Machine-learning estimates, not calculations

{"compound": "cubic LaZn(110) on top of tantalum nitride (10-11) [P-62m]", "method": "ML-estimated r²SCAN+rVV10", "work of separation W_sep [J m-2]": 2.8}
{"compound": "hexagonal dihafnium sulfide (10-12) on top of monoclinic scandium tantalate (11-1)", "method": "ML-estimated r²SCAN+rVV10", "remark": "this method failed a lab check: work of separation", "work of separation W_sep [J m-2]": 2.3}
{"compound": "tetragonal indium bismuthide (001) on top of trigonal barium antimonate (10-12)", "method": "ML-estimated r²SCAN+rVV10", "remark": "this method failed a lab check: work of separation", "work of separation W_sep [J m-2]": 0.5}
{"compound": "cubic indium arsenide (100) on top of cubic lead sulfide (110)", "method": "ML-estimated r²SCAN+rVV10", "work of separation W_sep [J m-2]": 0.8}
{"compound": "C2/m TiO(001) on Cmcm SrSn(001)", "method": "ML-estimated r²SCAN+rVV10", "work of separation W_sep [J m-2]": 1.3}
{"compound": "monoclinic Ta₂Se₃(10-1) on top of tetragonal silver hexafluorotantalate (001)", "method": "ML-estimated r²SCAN+rVV10", "remark": "this method failed a lab check: work of separation", "work of separation W_sep [J m-2]": 0.4}
{"compound": "F-43m ZnS(111)B on R-3m MgAl2Se4(0001)", "method": "ML-estimated r²SCAN+rVV10", "work of separation W_sep [J m-2]": 0.3}
{"compound": "P63mc ZnS(0001)B on R-3m Sb2Te3(0001)", "method": "ML-estimated r²SCAN+rVV10", "work of separation W_sep [J m-2]": 0.3}
{"compound": "tetragonal molybdenum dioxide (001) on top of trigonal hafnium ditelluride (0001)", "method": "ML-estimated r²SCAN+rVV10", "work of separation W_sep [J m-2]": 0.8}
{"compound": "fcc nickel(111) on top of hexagonal tungsten carbide (11-20)", "method": "ML-estimated r²SCAN+rVV10", "work of separation W_sep [J m-2]": 4.3}
{"compound": "P2/c InNbO4(110) on R-3m RbYS2(11-20)", "method": "ML-estimated r²SCAN+rVV10", "work of separation W_sep [J m-2]": 1.1}
{"compound": "P-6m2 MoC(11-20) on Fd-3m ScNi2(110)", "method": "ML-estimated r²SCAN+rVV10", "work of separation W_sep [J m-2]": 4.5}
{"compound": "hexagonal PtSb(10-10) on top of tetragonal Mo₅Ge₃(110)", "method": "ML-estimated r²SCAN+rVV10", "work of separation W_sep [J m-2]": 2.5}
{"compound": "cubic BaNbO₃(100) on top of rhombohedral trinickel diselenide (01-12)", "method": "ML-estimated r²SCAN+rVV10", "work of separation W_sep [J m-2]": 1.2}
{"compound": "cubic titanium carbide (100) on top of tetragonal zirconium trialuminide (001)", "method": "ML-estimated r²SCAN+rVV10", "work of separation W_sep [J m-2]": 2.2}
{"compound": "cubic strontium zirconate (100) on top of cubic barium zirconate (100)", "method": "ML-estimated r²SCAN+rVV10", "work of separation W_sep [J m-2]": 2.8}
{"compound": "β-WP₂(010) on top of MAX-phase Ti₂AlN(0001)", "method": "ML-estimated r²SCAN+rVV10", "work of separation W_sep [J m-2]": 3.5}
{"compound": "cubic Ba₃SnO(100) on top of scheelite-type zirconium germanate (001)", "method": "ML-estimated r²SCAN+rVV10", "remark": "this method failed a lab check: work of separation", "work of separation W_sep [J m-2]": 1.6}
{"compound": "fcc copper(110) on top of hexagonal ZrNi₃(0001)", "method": "ML-estimated r²SCAN+rVV10", "work of separation W_sep [J m-2]": 3.5}
{"compound": "monoclinic scandium disilicate (110) on top of rhombohedral yttrium oxyfluoride (0001)", "method": "ML-estimated r²SCAN+rVV10", "work of separation W_sep [J m-2]": 1}
{"compound": "hexagonal titanium(0001) on top of trigonal calcium metaantimonate (10-12)", "method": "ML-estimated r²SCAN+rVV10", "remark": "this method failed a lab check: work of separation", "work of separation W_sep [J m-2]": 5.6}
{"compound": "hafnium(0001) deposited on dimolybdenum nitride (101) (anti-anatase type)", "method": "ML-estimated r²SCAN+rVV10", "remark": "this method has passed no lab check, and failed one on pairs that react", "work of separation W_sep [J m-2]": 4.8}
{"compound": "P63/mmc Ta3AlC2(0001) on Fm-3m ThGe(100)", "method": "ML-estimated r²SCAN+rVV10", "work of separation W_sep [J m-2]": 3.2}
{"compound": "orthorhombic Ti₆Ge₅(011) on top of hexagonal dysprosium(0001)", "method": "ML-estimated r²SCAN+rVV10", "work of separation W_sep [J m-2]": 2.7}
{"compound": "rhombohedral gallium fluoride (01-12) on top of cubic rubidium iodide (110)", "method": "ML-estimated r²SCAN+rVV10", "work of separation W_sep [J m-2]": 0.4}
{"compound": "cubic AuZn(110) on top of cubic sodium fluoride (100)", "method": "ML-estimated r²SCAN+rVV10", "remark": "this method failed a lab check: work of separation", "work of separation W_sep [J m-2]": 0.4}
{"compound": "orthorhombic silicon diselenide (010) on top of orthorhombic barium titanate (010)", "method": "ML-estimated r²SCAN+rVV10", "work of separation W_sep [J m-2]": 0.3}
{"compound": "cubic Co₂MnSi(111) on top of cubic AuZn(111)", "method": "ML-estimated r²SCAN+rVV10", "work of separation W_sep [J m-2]": 3.2}
{"compound": "cubic YbHg(100) on top of rhombohedral SrSn₂As₂(0001)", "method": "ML-estimated r²SCAN+rVV10", "work of separation W_sep [J m-2]": 1.3}
{"compound": "Na(110) on Al2SiO5(001) (andalusite structure)", "method": "ML-estimated r²SCAN+rVV10", "remark": "this method failed a lab check: a work of adhesion's change between two substrates", "work of separation W_sep [J m-2]": 0.9}
{"compound": "orthorhombic platinum digermanide (010) on top of orthorhombic Sr₃Sn₂O₇(100)", "method": "ML-estimated r²SCAN+rVV10", "remark": "this method failed a lab check: work of separation", "work of separation W_sep [J m-2]": 0.9}
{"compound": "tetragonal dizirconium silicide (001) on top of L21 Co₂MnAl(110)", "method": "ML-estimated r²SCAN+rVV10", "work of separation W_sep [J m-2]": 3.8}